Properties predicted by machine learning for possibly hypothetical materials.

ML-r2SCAN meta-GGA run on K2Mg2TaH12Ir in P4/n, (120) surface finished: specific surface energy = 0.3 J/m2
ML-r2SCAN+rVV10 with HSE06 band edges run on ML ZrSe₂ on a W(110) electrode (remark: this method failed a lab check) finished: electron injection barrier = 0.4 eV